Machine-learning estimates, not calculations

Calculations on a tetragonal ZrAl<sub>3</sub>(101)/orthorhombic LaYO<sub>3</sub>(001) stack with ML-predicted r2SCAN+rVV10 (remark: this method failed a lab check: work of separation) yield an ideal work of separation of 1.7 J/m^2.

Calculations on a hexagonal WN(10-10)/Mn5Si3-type Y<sub>5</sub>Si<sub>3</sub>(10-10) stack with ML-predicted r2SCAN+rVV10 yield an ideal work of separation of 2.8 J/m^2.

Calculations on a rhombohedral LiPb(11-20)/δ-Ni<sub>2</sub>Si(001) stack with ML-predicted r2SCAN+rVV10 yield an ideal work of separation of 2.2 J/m^2.

With ML-predicted r2SCAN+rVV10, we obtain for I-43d Cu15Si4(100) on Pm-3m CsPbF3(100) (remark: this method failed a lab check: work of separation) an ideal work of separation of 0.8 J/m^2.

With ML-predicted r2SCAN+rVV10, we obtain for P63mc MoN(10-10) on P42/ncm AuBr(001) (remark: this method failed a lab check: work of separation) an ideal work of separation of 0.7 J/m^2.

With ML-predicted r2SCAN+rVV10, we obtain for an orthorhombic CaZrO<sub>3</sub>(100)/monoclinic LaTaO<sub>4</sub>(100) stack an ideal work of separation of 1.4 J/m^2.

Calculations on Fd-3m Ti2C(110) on Cmcm NbB(010) with ML-predicted r2SCAN+rVV10 yield an ideal work of separation of 4.6 J/m^2.

Calculations on a cubic ZrRh<sub>3</sub>(110)/MAX-phase Ti<sub>2</sub>GaN(0001) stack with ML-predicted r2SCAN+rVV10 yield an ideal work of separation of 5.4 J/m^2.

With ML-predicted r2SCAN+rVV10, we obtain for Im-3 IrAs3(100) on P-4m2 InGaAs2(001) [zincblende (100)] an ideal work of separation of 1.2 J/m^2.

Calculations on Fm-3m ThN(110) on Im-3m Mo(110) with ML-predicted r2SCAN+rVV10 yield an ideal work of separation of 3.1 J/m^2.

Calculations on a cubic TiRu(100)/cubic ZnSe<sub>2</sub>(100) stack with ML-predicted r2SCAN+rVV10 (remark: this method failed a lab check: work of separation) yield an ideal work of separation of 3.5 J/m^2.

Calculations on a hexagonal Ru(0001)/matlockite-type PbBrF(001) stack with ML-predicted r2SCAN+rVV10 (remark: this method failed a lab check: work of separation) yield an ideal work of separation of 0.6 J/m^2.

Calculations on Pmmn Cu3Al(100) on P42/mnm MoO2(100) with ML-predicted r2SCAN+rVV10 yield an ideal work of separation of 1.5 J/m^2.

With ML-predicted r2SCAN+rVV10, we obtain for a MAX-phase Ti<sub>2</sub>AlN(0001)/cubic YPt<sub>3</sub>(111) stack an ideal work of separation of 5.3 J/m^2.

With ML-predicted r2SCAN+rVV10, we obtain for Pm-3m Ti3AlC(110) on Fd-3m ZnGa2O4(110) (remark: this method failed a lab check: work of separation) an ideal work of separation of 3.5 J/m^2.

With ML-predicted r2SCAN+rVV10, we obtain for a rhombohedral Bi<sub>2</sub>Se<sub>3</sub>(0001)/β-YSF(0001) stack an ideal work of separation of 0.3 J/m^2.

Calculations on P-3m1 PdTe2(0001) on Pm-3m CsCl(110) with ML-predicted r2SCAN+rVV10 (remark: this method failed a lab check: work of separation) yield an ideal work of separation of 0.3 J/m^2.

Calculations on TiAl(101) on Ga2O3(010) (β-gallia structure) with ML-predicted r2SCAN+rVV10 (remark: this method failed a lab check: a work of adhesion's change between two substrates) yield an ideal work of separation of 3.1 J/m^2.

With ML-predicted r2SCAN+rVV10, we obtain for Al(001) bonded to tugarinovite-type WO<sub>2</sub>(100) (remark: this method has passed no lab check, and failed one on pairs that react) an ideal work of separation of 2.1 J/m^2.

With ML-predicted r2SCAN+rVV10, we obtain for a tetragonal Ta<sub>5</sub>Ge<sub>3</sub>(101)/monoclinic Pd<sub>5</sub>B<sub>2</sub>(100) stack an ideal work of separation of 4 J/m^2.

Calculations on an orthorhombic TiSi(210)/tetragonal Nb<sub>3</sub>Si(100) stack with ML-predicted r2SCAN+rVV10 yield an ideal work of separation of 3.6 J/m^2.

With ML-predicted r2SCAN+rVV10, we obtain for a rhombohedral RbSmSe<sub>2</sub>(0001)/cubic SnTe(100) stack an ideal work of separation of 0.3 J/m^2.

Calculations on F-43m YPtSb(110) on Ia-3 AgSbF6(110) with ML-predicted r2SCAN+rVV10 yield an ideal work of separation of 2.3 J/m^2.

With ML-predicted r2SCAN+rVV10, we obtain for a cubic Ir(111)/hexagonal CaAgAs(0001) stack (remark: this method failed a lab check: work of separation) an ideal work of separation of 1.8 J/m^2.

Calculations on a monoclinic Ta<sub>6</sub>S(10-1)/pyrite-type PdAs<sub>2</sub>(110) stack with ML-predicted r2SCAN+rVV10 yield an ideal work of separation of 2.9 J/m^2.

With ML-predicted r2SCAN+rVV10, we obtain for a pyrochlore Lu<sub>2</sub>Sn<sub>2</sub>O<sub>7</sub>(110)/cubic ScF<sub>3</sub>(110) stack an ideal work of separation of 1.1 J/m^2.

With ML-predicted r2SCAN+rVV10, we obtain for a rhombohedral Pt<sub>3</sub>Te<sub>4</sub>(0001)/cubic GaAs(111)B stack (remark: this method failed a lab check: work of separation) an ideal work of separation of 0.5 J/m^2.

Calculations on Fm-3m RbH(110) on Fm-3m MgO(100) with ML-predicted r2SCAN+rVV10 yield an ideal work of separation of 0.4 J/m^2.

With ML-predicted r2SCAN+rVV10, we obtain for Pm-3m PrMg(100) on Fddd TiGe2(111) an ideal work of separation of 2.5 J/m^2.

With ML-predicted r2SCAN+rVV10, we obtain for Fm-3m DyH2(110) on I-42d CuInTe2(110) (remark: this method failed a lab check: work of separation) an ideal work of separation of 1.2 J/m^2.

With ML-predicted r2SCAN+rVV10, we obtain for a half-Heusler VFeSb(100)/cubic CoAl<sub>2</sub>O<sub>4</sub>(100) stack an ideal work of separation of 2.4 J/m^2.

Calculations on a tetragonal Ti<sub>5</sub>Si<sub>4</sub>(001)/cubic LaMg(110) stack with ML-predicted r2SCAN+rVV10 yield an ideal work of separation of 2.5 J/m^2.